Rough figures, taken from calculations and perturbed at random.

Checked the approximate r2SCAN+rVV10 with HSE06 band edges barrier height for electrons going from the substrate to the film for the Rb2SnCl6(111) [Fm-3m]/PbS(111) [Fm-3m] heterojunction and got about 0.1 eV.
For the AgInS2(101) [I-42d]/Mg2Si(110) [Fm-3m] heterojunction, the barrier height for electrons going from the substrate to the film expected from approximate r2SCAN+rVV10 with HSE06 band edges is about -0.34 eV.
With the approximate r2SCAN+rVV10 with HSE06 band edges functional, the barrier height for electrons going from the substrate to the film for the HfO2(101) [P42/nmc]/Ge2Sb2Te5(0001) [P-3m1] heterojunction works out to 2.53 eV.
The approximate r2SCAN+rVV10 with HSE06 band edges prediction for the barrier height for electrons going from the substrate to the film of Fd-3m La2Sn2O7(100) on P4/mmm TlAlF4(001) is -0.1 eV.
Q: What is the approximate r2SCAN+rVV10 with HSE06 band edges barrier height for electrons going from the substrate to the film for the MgSiN2(010) [Pna21]/CuInSe2(101) [I-42d] heterojunction? A: 3.24 eV.
For a system consisting of Aea2 Si2CN4(100) on P-3m1 CaMg2Bi2(0001), the approximate r2SCAN+rVV10 with HSE06 band edges barrier height for electrons going from the substrate to the film is 2.50 eV.
Q: What is the approximate r2SCAN+rVV10 with HSE06 band edges barrier height for electrons going from the substrate to the film for the Cs2S(001) [Pnma]/RbErO2(10-11) [R-3m] heterojunction (remark: 4f levels left out)? A: about -0.32 eV.
Applied to the In4Sn3O12(001) [P-1]/CdAs2(100) [I4122] heterojunction, approximate r2SCAN+rVV10 with HSE06 band edges gives the barrier height for electrons going from the substrate to the film as about -1.1 eV.
Approximate r2SCAN+rVV10 with HSE06 band edges barrier height for electrons going from the substrate to the film for the TiO2(101) [I41/amd]/Ge2Sb2Te5(0001) [P-3m1] heterojunction: -0.4 eV.
For the barrier height for electrons going from the substrate to the film for P-3m1 BaMg2P2(0001) on F-43m AlSb(111)B, the approximate r2SCAN+rVV10 with HSE06 band edges value is about 0.3 eV.
